Rough figures, taken from calculations and perturbed at random.

Evaluating the energy relative to the main interface site (in place of Ga, in the interior of In0.25Ga0.75N) for substitutional Al on the Ga or In site at the In0.25Ga0.75N/GaN(0001) heterointerface (2.85·10¹⁴ at./cm²) with approximate HSE06 gives 0.0 eV.
The approximate r2SCAN with HSE06 band edges result for the hole barrier of the InP(110)/NiSi2 interface (remark: this method failed a lab check: a barrier's change between two contacts on one III–V crystal; this method failed a lab check: a barrier's change between two nitrides or other such compounds on Si or Ge) is about 0.9 eV.
Approximate r2SCAN | Mg_i diffusion in bulk 2H-WS2 (q=+2) | migration barrier (within the (0 0 1) plane) | 1.44 eV
We report the approximate HSE06 binding energy (positive if they attract) (between neutral defects) for the (Ti_Hf + Y_Hf) complex in monoclinic HfO2 (P2_1/c, #14) as about 0.5 eV.
For Co migration by the vacancy mechanism in Ir (Fm-3m, fcc, on Ir's site, paired with a vacancy of Ir), the activation energy of diffusion at the approximate r2SCAN level of theory is 4.1 eV.
For reference, the approximate r2SCAN+rVV10 unrelaxed work of separation for 1L BiOI contacted by TaSe2 is about 0.44 J/m².
